Estimated by a model fitted to DFT

surrogate HSE06 predicts that Si at a site normally held by B directly beside Ni at an interstitial site in zinc-blende BN has a binding energy of the complex formed via Si_B(+1) + Ni_i(-2) → Si_B–Ni_i(-1) of 2.93 eV. ML-predicted HSE06 gives the Ti_Si-Cr_i complex in β-Si3N4 in P63/m a binding energy (positive if they attract) (between neutral defects) of 1.48 eV. ML-predicted HSE06 gives a single Si interstitial and P on the Si sublattice side by side in SiGe, ordered as zinc blende (the real alloy is random) a Fermi-level-dependent binding energy at mid-gap of 0.38 eV. surrogate HSE06 predicts that one H atom in an interstitial position in the first coordination shell of B at a site normally held by Hf in HfZrO4 in Pc (an ordered alloy) has a reaction energy gain for B_Hf(-1) + H_i(+1) → B_Hf–H_i(0) of 1.3 eV.